ML estimates for materials that may not exist:

When La2Sc4S9 in P-3c1 is calculated with ML-r2SCAN shifted to the HSE06 gap, the direct absorption at 589 nm is 0 per μm. We ran ML-r2SCAN shifted to the HSE06 gap on Ruddlesden–Popper Li$_{2}$SrTa$_{2}$O$_{7}$ in No. 139 and found that its direct absorption at 589 nm is 0 per μm. When Rb₂AcBiS₄ in P2/m is calculated with ML-r2SCAN+rVV10 shifted to the HSE06 gap, the direct absorption at 589 nm is 0 per μm. We ran ML-r2SCAN+rVV10 shifted to the HSE06 gap on Tl2HfSb2Se6 in C2/m and found that its direct absorption at 589 nm is 19 per μm.